Predictions of a model fitted to DFT

ML-r2SCAN+rVV10 predicts that the interface between TiAl(101) and Li$_{2}$SiO$_{3}$(100) (remark: this method failed a lab check) has a reversible work per unit area to separate the interface into two free surfaces of 0.64 J/m2. ML-r2SCAN+rVV10 gives the interface between Rh(001) and NaTaO$_{3}$(120) (remark: this method failed a lab check) a reversible work per unit area to separate the interface into two free surfaces of 1.26 J/m2. ML-r2SCAN+rVV10 predicts that the interface between TiN(001) and RuO$_{2}$(101) (remark: this method failed a lab check) has a reversible work per unit area to separate the interface into two free surfaces of 2.64 J/m2. ML-r2SCAN+rVV10 gives the interface between W(110) and PtCoO$_{2}$(01$\bar{1}$2) (remark: this method failed a lab check) a reversible work per unit area to separate the interface into two free surfaces of 3.68 J/m2. ML-r2SCAN+rVV10 gives Re(0001) on LaGaO3(010) (orthorhombic perovskite structure) (remark: this method failed a lab check) a reversible work per unit area to separate the interface into two free surfaces of 2.50 J/m2. ML-r2SCAN+rVV10 gives the interface between Au(001) and YTaO$_{4}$($\bar{1}$11) (remark: this method failed a lab check) a reversible work per unit area to separate the interface into two free surfaces of 0.65 J/m2. ML-r2SCAN+rVV10 gives the interface between In(101) and CaWO$_{4}$(001) (remark: this method failed a lab check) a reversible work per unit area to separate the interface into two free surfaces of 0.33 J/m2. ML-r2SCAN+rVV10 gives the interface between Ru(0001) and NiSi$_{2}$(111) (remark: this method failed a lab check) a reversible work per unit area to separate the interface into two free surfaces of 4.06 J/m2. ML-r2SCAN+rVV10 gives the interface between Hf(0001) and VSi-terminated V$_{3}$Si(001) (remark: this method failed a lab check) a reversible work per unit area to separate the interface into two free surfaces of 4.23 J/m2. ML-r2SCAN+rVV10 predicts that the interface between RuAl(110) and TiSi(210) (remark: this method failed a lab check) has a reversible work per unit area to separate the interface into two free surfaces of 3.83 J/m2. ML-r2SCAN+rVV10 predicts that the interface between Mg(0001) and ThO$_{2}$(110) (remark: this method failed a lab check) has a reversible work per unit area to separate the interface into two free surfaces of 0.89 J/m2. ML-r2SCAN+rVV10 predicts that the interface between Ga(010) and LaScO$_{3}$(100) (remark: this method failed a lab check) has a reversible work per unit area to separate the interface into two free surfaces of 1.14 J/m2. ML-r2SCAN+rVV10 predicts that the interface between Ir(111) and CoSi(001) (remark: this method failed a lab check) has a reversible work per unit area to separate the interface into two free surfaces of 4.32 J/m2. ML-r2SCAN+rVV10 gives the interface between Re(0001) and La-terminated La$_{2}$SiO$_{5}$(010) (remark: this method failed a lab check) a reversible work per unit area to separate the interface into two free surfaces of 1.20 J/m2. ML-r2SCAN+rVV10 predicts that Cd(0001) on Ta2Si(112) (CuAl2 structure) (remark: this method failed a lab check) has a reversible work per unit area to separate the interface into two free surfaces of 2.15 J/m2. ML-r2SCAN+rVV10 predicts that the interface between Cr(110) and CeO$_{2}$(111) (remark: this method failed a lab check) has a reversible work per unit area to separate the interface into two free surfaces of 2.57 J/m2. ML-r2SCAN+rVV10 predicts that the interface between Cu$_{3}$Au(111) and Na$_{2}$O(111) (remark: this method failed a lab check) has a reversible work per unit area to separate the interface into two free surfaces of 0.58 J/m2. ML-r2SCAN+rVV10 predicts that the interface between NiAl(110) and ScPO$_{4}$(100) (remark: this method failed a lab check) has a reversible work per unit area to separate the interface into two free surfaces of 0.60 J/m2. ML-r2SCAN+rVV10 gives the interface between Cd(0001) and TiSi-terminated Ti$_{5}$Si$_{3}$(0001) (remark: this method failed a lab check) a reversible work per unit area to separate the interface into two free surfaces of 1.77 J/m2. ML-r2SCAN+rVV10 gives the interface between Au(111) and MoN(10$\bar{1}$0) (remark: this method failed a lab check) a reversible work per unit area to separate the interface into two free surfaces of 1.68 J/m2. ML-r2SCAN+rVV10 gives the interface between Cu(001) and HfSi$_{2}$(101) (remark: this method failed a lab check) a reversible work per unit area to separate the interface into two free surfaces of 3.06 J/m2. ML-r2SCAN+rVV10 gives the interface between Ru(0001) and Ti-terminated Ti$_{5}$Si$_{3}$(10$\bar{1}$1) (remark: this method failed a lab check) a reversible work per unit area to separate the interface into two free surfaces of 4.70 J/m2. ML-r2SCAN+rVV10 predicts that AgMg(110) on LiNbO3(11−20) (lithium niobate structure) (remark: this method failed a lab check) has a reversible work per unit area to separate the interface into two free surfaces of 1.07 J/m2. ML-r2SCAN+rVV10 gives Au(001) on TiB(210) (FeB structure) (remark: this method failed a lab check) a reversible work per unit area to separate the interface into two free surfaces of 3.28 J/m2. ML-r2SCAN+rVV10 predicts that the interface between Sr(001) and TiSi(110) (remark: this method failed a lab check) has a reversible work per unit area to separate the interface into two free surfaces of 1.43 J/m2. ML-r2SCAN+rVV10 gives the interface between Ir(001) and LaPO$_{4}$(010) (remark: this method failed a lab check) a reversible work per unit area to separate the interface into two free surfaces of 0.83 J/m2. ML-r2SCAN+rVV10 predicts that the interface between La(111) and Si$_{2}$N$_{2}$O(010) (remark: this method failed a lab check) has a reversible work per unit area to separate the interface into two free surfaces of 2.84 J/m2. ML-r2SCAN+rVV10 predicts that the interface between Tl(0001) and YAlO$_{3}$(010) (remark: this method failed a lab check) has a reversible work per unit area to separate the interface into two free surfaces of 1.22 J/m2. ML-r2SCAN+rVV10 predicts that the interface between Ni(001) and SnO2-terminated BaSnO$_{3}$(001) (remark: this method failed a lab check) has a reversible work per unit area to separate the interface into two free surfaces of 2.23 J/m2. ML-r2SCAN+rVV10 predicts that the interface between Zn(0001) and C54-type TiSi$_{2}$(001) (remark: this method failed a lab check) has a reversible work per unit area to separate the interface into two free surfaces of 1.86 J/m2. ML-r2SCAN+rVV10 gives In(101) on NaTaO3(010) (orthorhombic perovskite structure) (remark: this method failed a lab check) a reversible work per unit area to separate the interface into two free surfaces of 0.46 J/m2. ML-r2SCAN+rVV10 predicts that the interface between Ca(111) and LiNbO$_{3}$(11$\bar{2}$0) (remark: this method failed a lab check) has a reversible work per unit area to separate the interface into two free surfaces of 1.96 J/m2.